Approximate values: calculated results with some random noise added.

This section concerns Al in a void on the film side of the a-Ti0.50Si0.50/Si interface (wide sample 3, site 1, coordinated by 2 Ti and 6 Si), whose E_seg (bulk → site) in approximate HSE06 (VASP, unrelaxed) is 0.42 eV.
Modelling the 2D heterostructure antimonene/InSe (remark: this method failed a lab check: barrier for holes) with approximate r2SCAN+rVV10 with HSE06 band edges, one finds that the valence-band offset (InSe minus antimonene) is about -1.28 eV.
The conduction-band offset (HfZrO4 minus GaN) obtained with approximate r2SCAN+rVV10 with HSE06 band edges for the HfZrO4(10-2) [P2_1] [ferroelectric hafnia (210)]/GaN(11-20) [P6_3mc] heterojunction is 0.95 eV.
As for the vacancy-B pair (V_Si–B_Ge) in zincblende Si0.5Ge0.5 (ordered alloy phase), the (0/-) CTL above the VBM with approximate HSE06 hybrid DFT comes out at 0.60 eV.
The entry for the tin interstitial at site 1 (4 Ti and 5 Si neighbours) in an amorphous Ti0.50Si0.50 contact layer on silicon (sample 12) records the approximate r2SCAN (VASP, relaxed) E_seg (bulk → site) as about -0.5 eV.
The approximate r2SCAN meta-GGA data give the vacancy formation energy (Evf) for diffusion of Nb-site Mo via Nb vacancies in Nb as 2.95 eV.
Next is N on O's site next to Y on Zr's site in monoclinic ZrO2 (P21/c), where approximate HSE06 hybrid DFT puts the complex binding energy (positive if bound) for neutral defects at 1.66 eV.
As for an AlAsP (P fraction 0.5)/Al0.4375Ga0.5625As0.8125P0.1875 heterostructure, strained to AlAs0.5P0.5 (001), the conduction-band offset (Al0.4375Ga0.5625As0.8125P0.1875 minus AlAs0.5P0.5) with approximate HSE06 with spin–orbit coupling comes out at 0.48 eV.
